Formula  Symmetry  Case  Method  Result
V<sub>10</sub>CaBa  Pmmm, #47  -  ML-DFT-r2SCAN  Im ε<sub>inter</sub> at ħω = 1.5 eV 28
KSr2BH2N2  Pnma  at 300 K  ML-DFT-r2SCAN  lattice thermal diffusivity 1.6 mm²/s